# Learned estimates of DFT results for possibly hypothetical materials

* LaCuTeSe [P3m1], Cu_La: ML-HSE (remark: further charges may be stable) transition level above valence band (0/-1) 0.05 eV
* ZnGa2Te4 [I-4], Li_Zn: ML-HSE (remark: further charges may be stable) transition level above valence band (0/-1) 0.04 eV
* Ca3MgO4 [Cmmm], Li_Mg: ML-r2SCAN with HSE06 band edges (remark: further charges may be stable) transition level above valence band (0/-1) 0.82 eV
* Ag3TaS4 [P-43m], Ni on Ta's site: ML-DD-RSH-CAM (remark: further charges may be stable) transition level above valence band (0/-1) 0.88 eV
* S [P3121], I on S's site: ML-HSE (remark: further charges may be stable) transition level above valence band (0/-1) 1.54 eV
* K4Be3H10 [Cmce], H vacancy: ML-HSE (remark: further charges may be stable) transition level above valence band (0/-1) 4.78 eV
* Sr2GaGeN [P21/m], C_N: ML-HSE (remark: further charges may be stable) transition level above valence band (0/-1) 0.17 eV
* SrIn2Se4 [Fddd], Sn_In: ML-r2SCAN+rVV10 with HSE06 band edges (remark: further charges may be stable) transition level above valence band (0/-1) 2.01 eV